{"compound": "CaGa₁₁Ni₄Au₂", "space_group": "P4mm, no. 99", "method": "ML-DFT (r2SCAN)", "density of electronic states at εF [per eV per atom]": 0.328}
{"compound": "ZrTiGaN", "space_group": "P3̄m1, no. 164", "method": "ML-DFT (r2SCAN)", "density of electronic states at εF [per eV per atom]": 0.358}
{"compound": "BaPtCuSb₂", "space_group": "P2₁/m, no. 11", "method": "ML-r2SCAN+rVV10", "density of electronic states at εF [per eV per atom]": 0.328}
{"compound": "Ir4Al3Ge", "space_group": "Pmmm", "method": "ML-DFT (r2SCAN)", "density of electronic states at εF [per eV per atom]": 0.242}
{"compound": "AlV₉Co₁₁Si₈", "space_group": "R3m, no. 160", "method": "ML-DFT (r2SCAN)", "density of electronic states at εF [per eV per atom]": 0.372}
{"compound": "IrAuZn", "space_group": "Cm, no. 8", "method": "ML-DFT (r2SCAN)", "density of electronic states at εF [per eV per atom]": 0.384}
{"compound": "TaMg₄W₃", "space_group": "Pmna, no. 53", "method": "ML-DFT (r2SCAN)", "density of electronic states at εF [per eV per atom]": 0.441}
{"compound": "Pd₂InSn", "space_group": "Pmmn, no. 59", "method": "ML-DFT (r2SCAN)", "density of electronic states at εF [per eV per atom]": 0.386}